In place of calculations or measurements, all entries below give a machine-learned model's estimate of what the named method would yield. Some random noise has been added.

Our ML-HSE06 estimate of the pairing energy (neutral defects, positive = bound) for interstitial Na next to interstitial Ru in zinc-blende SiGe (F-43m, an ordered alloy) is 0.92 eV.
With ML-HSE06, the binding energy (energy released on pairing) for neutral pair from neutral constituents for a Mo interstitial defect next to a substitutional vanadium dopant in elemental silicon-I is 1.6 eV.
The E_bind (neutral defects, energy released on pairing) for N(Si)–V(Si) in zinc blende GeSi (atomically ordered alloy), according to ML-HSE06, is 1.1 eV.
ML-HSE06 predicts the pairing energy (positive if bound) for neutral pair from neutral constituents for the C–Cr complex (C(i)–Cr(Si)) in Si to be 2.7 eV.
ML-HSE06 predicts the E_bind (neutral pair from neutral constituents, positive means attraction) for Sr_Si–Ta_Si in Si-I to be 3.4 eV.
The ML-HSE06 number for the binding energy (positive if they attract) (between neutral defects) of a Ca-on-Si substitution adjacent to a Se-on-Ge substitution in zinc-blende SiGe (F-43m, #216, ordered alloy) is about 3.5 eV.
Note that the ML-HSE06 incremental binding energy (separate cluster and interstitial minus the combined complex, all neutral) for the O interstitial bound to a vacancy whose nearest neighbours include four Se in Si is 1.15 eV.
This section concerns a defect pair of interstitial sodium and interstitial sodium in zinc blende SiGe (ordered alloy), whose complex binding energy (energy released on pairing) for neutral defects in ML-HSE06 is about 0.74 eV.
ML-HSE06 pair binding energy (positive means attraction) for neutral defects for a complex of a Mo interstitial and a substitutional Cu impurity in diamond cubic silicon (Fd-3m, #227): 2.2 eV.
Going by ML-HSE06, the binding energy (positive if they attract) (between neutral defects) for an iron interstitial neighboring germanium-site aluminum (Fe_i–Al_Ge) in zinc-blende Si0.5Ge0.5 (F-43m, #216, an ordered alloy) should be 1.31 eV.
Entry for substitutional B on the Si site paired with substitutional Au on the Ge site (B(Si)–Au(Ge)) in zincblende Si₀.₅Ge₀.₅ (ordered alloy structure): ML-HSE06 pairing energy (neutral defects, energy cost of separating the pair) = about 0.38 eV.
When one Au atom in an interstitial position added to a dopant-vacancy complex of composition SV in diamond-cubic Ge (Fd-3m, no. 227) (remark: all defects neutral) is treated with ML-HSE06, the binding energy of the added interstitial is about 3.9 eV.
Property: Eb (neutral pair from neutral constituents, energy cost of separating the pair); system: Mg on Ge's site next to interstitial Nb in diamond-cubic Ge (Fd-3m); ML-HSE06 value: 2.07 eV.
[ML-HSE06] The overall binding energy for a monovacancy with two C and one In substituted in its first shell in Ge (remark: all defects neutral) is about 1.3 eV.
